Estimates, from a fitted model

# ML-estimated highest zone-centre phonon frequency [cm⁻¹]
FeNb6H4Br2O2: 1239
PdN2: 1139
CoCs4P2 [R-3m]: 420
PSeCl: 474
Ga0.9In0.1As: 270
MgB2MoO6 [P21/c]: 1318
BiGa3B4O12: 1323
K2As3: 289
La2Mo: 182
LiLaMo2O8: 932
NaEuSb2H3C2O7: 2342
CrAgAs2S6 [P2/c]: 450
Cd3BS2Br5: 779
LuTl3P2S10: 601
GdAl12: 351
TiAs2: 311
Dy6Ta4O19: 831
Ca1.53Sr0.47GeO4: 812
Pd3RbS3Cl: 434
PrTeF: 274
Pt0.8924Rh0.0776S2: 364
Ta2O2F3: 753
CoC2N2: 2337
Mg2FeGeS5: 431
SnLiSr: 310
NaNdH2CO5: 2864
MnTe4V2: 250
Sr3Mg0.8Co0.2Sb2O9 [P-3m1]: 797
FeRbAsHO5: 1753
S2Co3 [R32]: 373
MnLa4O6Cl2: 558
MgLu1.65Rh0.35O4: 699